FeW4B4 in C2/m, B/W site exchange, charge: 0 | ML-r²SCAN | site-exchange energy for two neighboring atoms 6.03 eV
In2Se2S in C2/m, S/Se site exchange, charge: 0 | ML-r²SCAN | site-exchange energy for two neighboring atoms -0.01 eV
Al3ScO6 in R-3, Al/Sc site exchange, charge: 0 | ML-r²SCAN | site-exchange energy for two neighboring atoms 0.25 eV
AlPrLi2O4 in I-42m, Pr/Al site exchange, charge: 0 | ML-r²SCAN | site-exchange energy for two neighboring atoms 3.96 eV
Sr2CrTaO6 in C2/m, Cr and Ta on each other's sites, charge: 0 | ML-r2SCAN+U | site-exchange energy for two neighboring atoms 0.83 eV
VLi3F6 in P2_1/c, Li/V site exchange, charge: 0 | ML-r2SCAN+U | site-exchange energy for two neighboring atoms 1.54 eV
Co2Ti3Hf6S13 in P1, S/Ti site exchange, charge: 0 | ML-r²SCAN | site-exchange energy for two neighboring atoms 4.67 eV
Ba2Au in P-3m1, Ba and Au on each other's sites, charge: 0 | ML-r²SCAN | site-exchange energy for two neighboring atoms 2.77 eV